Estimates, from a fitted model

Columns: ML-estimated band gap [eV]; ML-estimated volume per atom [Å³/atom]; ML-estimated static dielectric constant; ML-estimated modulus of compression [GPa]
MgSi2S7Cu2 = 2.4 19.35 9.2 67
BaCeF6 = 4.8 15.92 9.9 44
CeCS2O = 2.6 19.23 10.7 48
BaSm2TiFe2O9 = 2.1 12.66 40.5 150
CsMg2Te2 = 2.8 35.2 9.4 22
Zn3SiH4CN6 = 4.2 11.35 6.8 61
NaYb(PSe3)2 = 1.3 24.9 11.7 31
Pb0.4Ca0.3Sr0.3MoSe0.6O3.4 = 2.3 16.67 14.4 53
SbS = 1.3 25.5 61 27
Sr2TmTiO6 = 3.5 13.32 36.4 150
Cl2CsRb = 8.1 35.8 6.0 17
Mg(AgS)2 = 1.9 19.07 15.5 66
Ce1.1Fe6.9O12 = 1.9 10.80 23.1 190
CuNiSe2O6 = 2.9 12.28 9.1 63
C6H4B0.9Cu0.1I = 1.8 13.40 3.85 11
Na4Be(SiSe3)2 = 3.1 23.5 9.0 29
ZnGa2O3.7N0.3 = 4.0 11.29 9.3 170
Sc5.7In0.3ReO12 = 2.2 11.48 24.2 180
LiSb2.76Bi0.24PbS6 = 1.4 23.8 77 32
Ca0.04Mg0.96F2 = 12.1 11.02 5.5 100
Ba0.76Sr0.24O = 4.2 20.1 42.3 78
KBr0.1Cl0.9O2 = 3.5 18.60 5.4 19
Tl4ZnI6 = 3.0 37.9 14.0 15
VGe2S6 = 1.6 22.6 9.6 23